| crystal | space group | theory | mean lattice thermal conductivity with one isotope of each element at 300 K by the Boltzmann equation in r2SCAN [W/(m K)] |
|---|---|---|---|
| Ge2S3 | R-3 | ML-r2SCAN+rVV10 | 3.08 |